Estimates, from a fitted model

For each compound: ML-estimated elastic constant C12 [GPa]; ML-estimated Vickers hardness [HV]; ML-estimated thermal conductivity κ [W m⁻¹ K⁻¹]
Tm<sub>0.98</sub>Sc<sub>0.02</sub> = 31.9 54 11.2
LuNi2Cu2Ge = 106 563 21.4
Tb0.4Nd0.6 (P63/mmc) = 25.3 57 8.4
Ag<sub>2</sub>Hg<sub>3</sub>S<sub>4</sub> = 27.4 86 0.466
titanium monofluoride = 53 569 5.9
KMn3Cl7 = 18.5 81 1.28
K2Ho2BeGe2O9 = 56 680 2.14
iron(III) selenide = 19.3 181 3.04
rhodium monosulfide = 117 619 15.0
Sb3.9Ni3Se3.1 = 55 502 18.3
CErPd<sub>2</sub>Rh<sub>2</sub> (I4/mmm) = 145 476 14.1
Cu23C6 = 106 528 26.2
Tb<sub>0.92</sub>As<sub>0.08</sub>Se = 23.2 338 8.4
Ni<sub>0.57</sub>Zn<sub>0.43</sub> = 106 325 70
Pt0.43Fe0.57 = 139 406 37.3
Br<sub>15</sub>Na<sub>3</sub>Sm<sub>4</sub> = 12.9 57 0.66
Ca<sub>3</sub>Cl<sub>3</sub>N = 23.6 251 2.91
Ca5NF7 = 52 405 2.69
Li<sub>3</sub>Ni = 25.4 61 66
Al<sub>5</sub>Rh<sub>3</sub> = 109 782 35.1
Nb<sub>0.98</sub>Mn<sub>2.02</sub> = 29.7 875 8.3
Zn<sub>0.74</sub>Fe<sub>0.18</sub>Co<sub>0.024</sub>Mg<sub>0.056</sub>Al<sub>2</sub>O<sub>4</sub> = 170 1363 7.6
La0.85Ce0.15 = 18.0 45.2 8.7
Sr0.9Bi0.1 = 12.2 57 0.74